{"compound": "PbHf0.5Ge0.5O3/SrGeO3 on GdScO3(001)", "method": "an ML model of a dielectric-dependent hybrid + spin-orbit coupling", "remark": "this method failed a lab check", "ΔE_v (PbHf0.5Ge0.5O3 relative to SrGeO3) [eV]": 0.7}
{"compound": "KTaxSb1−xO3 (x = 0.5)/K0.5Ag0.5Nb0.5Sb0.5O3 heterojunction, strained to SrTiO3 (001)", "method": "an ML model of a dielectric-dependent hybrid + spin-orbit coupling", "remark": "this method failed a lab check", "ΔE_v (KTa0.5Sb0.5O3 relative to K0.5Ag0.5Nb0.5Sb0.5O3) [eV]": -0.7}
{"compound": "PbTiO3/Ba0.5Ca0.5Sn0.75Ti0.25O3 heterojunction, strained to Ba0.5Pb0.5Zr0.25Sn0.75O3 (001)", "method": "an ML model of a dielectric-dependent hybrid + spin-orbit coupling", "remark": "this method failed a lab check", "ΔE_v (PbTiO3 relative to Ba0.5Ca0.5Sn0.75Ti0.25O3) [eV]": 1.4}
{"compound": "PbTiO3/Ca0.5Pb0.5Hf0.75Ti0.25O3 heterojunction, strained to LaAl0.75Sc0.25O3 (001)", "method": "an ML model of a dielectric-dependent hybrid + spin-orbit coupling", "remark": "this method failed a lab check", "ΔE_v (PbTiO3 relative to Ca0.5Pb0.5Hf0.75Ti0.25O3) [eV]": -0.1}
{"compound": "β-(AlxIn1−x)2O3 (x = 0.75)/β-Al1.25In0.25Ga0.5O3 heterojunction, strained to β-Al0.75In0.25GaO3 (001)", "method": "an ML model of a dielectric-dependent hybrid + spin-orbit coupling", "remark": "this method failed a lab check", "ΔE_v (β-Al1.5In0.5O3 relative to β-Al1.25In0.25Ga0.5O3) [eV]": 0.0}
{"compound": "KNbO3/KNbxSb1−xO3 (x = 0.75) heterojunction, strained to SrTiO3 (001)", "method": "an ML model of a dielectric-dependent hybrid + spin-orbit coupling", "remark": "this method failed a lab check", "ΔE_v (KNbO3 relative to KNb0.75Sb0.25O3) [eV]": 0.2}
{"compound": "β-(AlxGa1−x)2O3 (x = 0.375)/β-(AlxGa1−x)2O3 (x = 0.625) heterojunction, strained to β-Al0.25In0.25Ga1.5O3 (010)", "method": "an ML model of a dielectric-dependent hybrid + spin-orbit coupling", "remark": "this method failed a lab check", "ΔE_v (β-Al0.75Ga1.25O3 relative to β-Al1.25Ga0.75O3) [eV]": 0.1}
{"compound": "K0.5Na0.5Ta0.75Sb0.25O3/Ba0.5Sr0.5Zr0.25Hf0.75O3 heterojunction, strained to NdGaO3 (001)", "method": "an ML model of a dielectric-dependent hybrid + spin-orbit coupling", "remark": "this method failed a lab check", "ΔE_v (K0.5Na0.5Ta0.75Sb0.25O3 relative to Ba0.5Sr0.5Zr0.25Hf0.75O3) [eV]": -0.3}
{"compound": "BaHfxTi1−xO3 (x = 0.75)/CaHfO3 heterojunction, strained to LaInO3 (001)", "method": "an ML model of a dielectric-dependent hybrid + spin-orbit coupling", "remark": "this method failed a lab check", "ΔE_v (BaHf0.75Ti0.25O3 relative to CaHfO3) [eV]": 0.2}
{"compound": "β-Ga2O3/β-Al1.5Ga0.5O3 on β-Ga2O3(−201)", "method": "an ML model of a dielectric-dependent hybrid + spin-orbit coupling", "remark": "this method failed a lab check", "ΔE_v (β-Ga2O3 relative to β-Al1.5Ga0.5O3) [eV]": 0.4}
{"compound": "KxNa1−xTaO3 (x = 0.5)/SrHfxSn1−xO3 (x = 0.25) heterojunction, strained to GdScO3 (001)", "method": "an ML model of a dielectric-dependent hybrid + spin-orbit coupling", "remark": "this method failed a lab check", "ΔE_v (K0.5Na0.5TaO3 relative to SrHf0.25Sn0.75O3) [eV]": 0.5}
{"compound": "SrHfO3/SrSnO3 heterojunction, strained to BaHf0.75Ti0.25O3 (001)", "method": "an ML model of a dielectric-dependent hybrid + spin-orbit coupling", "remark": "this method failed a lab check", "ΔE_v (SrHfO3 relative to SrSnO3) [eV]": 0.1}
{"compound": "Ca0.5Pb0.5SnO3/BaZr0.75Ge0.25O3 on Sr0.5Pb0.5SnO3(001)", "method": "an ML model of a dielectric-dependent hybrid + spin-orbit coupling", "remark": "this method failed a lab check", "ΔE_v (Ca0.5Pb0.5SnO3 relative to BaZr0.75Ge0.25O3) [eV]": 1.0}
{"compound": "β-(AlxGa1−x)2O3 (x = 0.625)/β-AlxIn1−xGaO3 (x = 0.5) heterojunction, strained to β-Ga2O3 (010)", "method": "an ML model of a dielectric-dependent hybrid + spin-orbit coupling", "remark": "this method failed a lab check", "ΔE_v (β-Al1.25Ga0.75O3 relative to β-Al0.5In0.5GaO3) [eV]": -0.3}
{"compound": "β-AlxIn1−xGaO3 (x = 0.5)/β-AlxIn1−xGaO3 (x = 0.75) heterojunction, strained to β-Al0.5Ga1.5O3 (−201)", "method": "an ML model of a dielectric-dependent hybrid + spin-orbit coupling", "remark": "this method failed a lab check", "ΔE_v (β-Al0.5In0.5GaO3 relative to β-Al0.75In0.25GaO3) [eV]": 0.4}
{"compound": "SrHfO3/AgNbxSb1−xO3 (x = 0.25) heterojunction, strained to K0.5Ag0.5TaO3 (001)", "method": "an ML model of a dielectric-dependent hybrid + spin-orbit coupling", "remark": "this method failed a lab check", "ΔE_v (SrHfO3 relative to AgNb0.25Sb0.75O3) [eV]": -0.9}
{"compound": "β-(AlxGa1−x)2O3 (x = 0.25)/β-(AlxIn1−x)2O3 (x = 0.75) heterojunction, strained to β-Al0.25Lu1.75O3 (010)", "method": "an ML model of a dielectric-dependent hybrid + spin-orbit coupling", "remark": "this method failed a lab check", "ΔE_v (β-Al0.5Ga1.5O3 relative to β-Al1.5In0.5O3) [eV]": 0.4}
{"compound": "BiScO3/SrHfO3 on PbHfO3(001)", "method": "an ML model of a dielectric-dependent hybrid + spin-orbit coupling", "remark": "this method failed a lab check", "ΔE_v (BiScO3 relative to SrHfO3) [eV]": 1.1}
{"compound": "LaAl0.5Sc0.5O3/Ba0.5Ca0.5Sn0.75Ge0.25O3 on SrTiO3(001)", "method": "an ML model of a dielectric-dependent hybrid + spin-orbit coupling", "remark": "this method failed a lab check", "ΔE_v (LaAl0.5Sc0.5O3 relative to Ba0.5Ca0.5Sn0.75Ge0.25O3) [eV]": 0.6}
{"compound": "NaTaxSb1−xO3 (x = 0.25)/PbTiO3 heterojunction, strained to YLuO3 (001)", "method": "an ML model of a dielectric-dependent hybrid + spin-orbit coupling", "remark": "this method failed a lab check", "ΔE_v (NaTa0.25Sb0.75O3 relative to PbTiO3) [eV]": -1.5}
{"compound": "β-(AlxGa1−x)2O3 (x = 0.75)/β-AlInxGa1−xO3 (x = 0.25) heterojunction, strained to β-Ga2O3 (010)", "method": "an ML model of a dielectric-dependent hybrid + spin-orbit coupling", "remark": "this method failed a lab check", "ΔE_v (β-Al1.5Ga0.5O3 relative to β-AlIn0.25Ga0.75O3) [eV]": 0.0}
{"compound": "KNbO3/LaAlxY1−xO3 (x = 0.25) heterojunction, strained to CaZrO3 (001)", "method": "an ML model of a dielectric-dependent hybrid + spin-orbit coupling", "remark": "this method failed a lab check", "ΔE_v (KNbO3 relative to LaAl0.25Y0.75O3) [eV]": 0.2}
{"compound": "BaxSr1−xTiO3 (x = 0.5)/BaZrO3 heterojunction, strained to PbSnO3 (001)", "method": "an ML model of a dielectric-dependent hybrid + spin-orbit coupling", "remark": "this method failed a lab check", "ΔE_v (Ba0.5Sr0.5TiO3 relative to BaZrO3) [eV]": 0.7}
{"compound": "K0.5Na0.5TaO3/LaAl0.75Y0.25O3 on LaAl0.5Sc0.5O3(001)", "method": "an ML model of a dielectric-dependent hybrid + spin-orbit coupling", "remark": "this method failed a lab check", "ΔE_v (K0.5Na0.5TaO3 relative to LaAl0.75Y0.25O3) [eV]": -0.1}
{"compound": "LaxBi1−xGaO3 (x = 0.5)/LaGaxSc1−xO3 (x = 0.25) heterojunction, strained to LaScO3 (001)", "method": "an ML model of a dielectric-dependent hybrid + spin-orbit coupling", "remark": "this method failed a lab check", "ΔE_v (La0.5Bi0.5GaO3 relative to LaGa0.25Sc0.75O3) [eV]": 0.6}
{"compound": "β-AlxIn1−xGaO3 (x = 0.75)/β-AlGaO3 heterojunction, strained to β-Al0.5In0.25Ga1.25O3 (010)", "method": "an ML model of a dielectric-dependent hybrid + spin-orbit coupling", "remark": "this method failed a lab check", "ΔE_v (β-Al0.75In0.25GaO3 relative to β-AlGaO3) [eV]": 0.0}
{"compound": "KNbO3/BaxSr1−xHfO3 (x = 0.5) heterojunction, strained to PbSnO3 (001)", "method": "an ML model of a dielectric-dependent hybrid + spin-orbit coupling", "remark": "this method failed a lab check", "ΔE_v (KNbO3 relative to Ba0.5Sr0.5HfO3) [eV]": 0.6}
{"compound": "LaxBi1−xScO3 (x = 0.5)/KxAg1−xSbO3 (x = 0.5) heterojunction, strained to SrTiO3 (001)", "method": "an ML model of a dielectric-dependent hybrid + spin-orbit coupling", "remark": "this method failed a lab check", "ΔE_v (La0.5Bi0.5ScO3 relative to K0.5Ag0.5SbO3) [eV]": 0.6}
{"compound": "KxNa1−xNbO3 (x = 0.5)/SrSnxTi1−xO3 (x = 0.5) heterojunction, strained to SrZr0.25Ti0.75O3 (001)", "method": "an ML model of a dielectric-dependent hybrid + spin-orbit coupling", "remark": "this method failed a lab check", "ΔE_v (K0.5Na0.5NbO3 relative to SrSn0.5Ti0.5O3) [eV]": 0.4}
{"compound": "BaxPb1−xHfO3 (x = 0.5)/LaScO3 heterojunction, strained to BaSn0.5Ge0.5O3 (001)", "method": "an ML model of a dielectric-dependent hybrid + spin-orbit coupling", "remark": "this method failed a lab check", "ΔE_v (Ba0.5Pb0.5HfO3 relative to LaScO3) [eV]": 0.5}
{"compound": "LaGa0.5Lu0.5O3/Ba0.5Ca0.5Hf0.25Sn0.75O3 on Sr0.5Pb0.5TiO3(001)", "method": "an ML model of a dielectric-dependent hybrid + spin-orbit coupling", "remark": "this method failed a lab check", "ΔE_v (LaGa0.5Lu0.5O3 relative to Ba0.5Ca0.5Hf0.25Sn0.75O3) [eV]": 1.1}
{"compound": "β-Al1.25In0.25Ga0.5O3/β-(AlxIn1−x)2O3 (x = 0.75) heterojunction, strained to β-Ga2O3 (010)", "method": "an ML model of a dielectric-dependent hybrid + spin-orbit coupling", "remark": "this method failed a lab check", "ΔE_v (β-Al1.25In0.25Ga0.5O3 relative to β-Al1.5In0.5O3) [eV]": 0.1}